Formula; Space group; Method; CIELAB lightness
Zn₇In₆ intermetallic; R3̄m; ML-r²SCAN; 95
palladium bismuth antimonide (Pd₄BiSb); C2/m; ML-r²SCAN; 80
Th₂LaIr intermetallic; Pnma; ML-r²SCAN; 84
Ce₆Ti₁₁Te₂O₁₆; P4̄m2; ML-r²SCAN; 66
BiAgO2; P4/mmm; ML-r²SCAN; 57
Ca₆Fe₂Sn₄Ir₇Au; P4̄m2; ML-r²SCAN; 77
NbCoRhGa; F-43m; ML-r²SCAN; 79
iridium telluride (IrTe₃); Im3̄; ML-r²SCAN; 75
MoSn intermetallic; P4/nmm; ML-r²SCAN; 81
copper iridium oxide (Cu₅Ir₆O₁₈); Im3̄; ML-r²SCAN; 57
Sc₄Mg₃Rh intermetallic; P4/mmm; ML-r²SCAN; 77
NiGa₃ intermetallic; Cmcm; ML-r²SCAN; 85
indium strontium fluoride (InSrF₆); Fm3̄m; ML-r²SCAN; 31
NaRhBi; P4/nmm; ML-r²SCAN; 70
AsTeSe; C2/m; ML-r²SCAN; 77
Sc₄SnZnMg₂ intermetallic; R3̄m; ML-r²SCAN; 78
HfScGe; P4/nmm; ML-r²SCAN; 75
YRhMg4; Cmcm; ML-r²SCAN; 83
Mg₃InSi₂Ag₂Pt₁₁; Amm2; ML-r²SCAN; 82
calcium rhodium silicide (CaRh₃Si); Pm3̄m; ML-r²SCAN; 81
ScCoNiHf; F-43m; ML-r²SCAN; 72
BaGa₂Zn₅ intermetallic; Immm; ML-r²SCAN; 82
SrPdCuSn₂ intermetallic; I4̄m2; ML-r²SCAN; 71
Ho₆NiBi₂ intermetallic; P6̄2m; ML-r²SCAN; 71
gold magnesium manganese antimonide (Au₄MgMn₂Sb); P2/m; ML-r²SCAN; 84
Hf₂PtCuAl₄ intermetallic; P6₃mc; ML-r²SCAN; 78
yttrium copper oxide (YCu₂O₆); P3̄1m; ML-r2SCAN+U; 64
CaCr₇Co₂₁AgAs₂₉; P3̄m1; ML-r²SCAN; 75
Ca4Ni6BiRuO18; Cm; ML-r2SCAN+U; 56
nickel zinc silicide (Ni₄ZnSi); C2/m; ML-r²SCAN; 78
SrBiP₂Pd; I4/mmm; ML-r²SCAN; 73
LaCo₂Al₉ intermetallic; P6/mmm; ML-r²SCAN; 81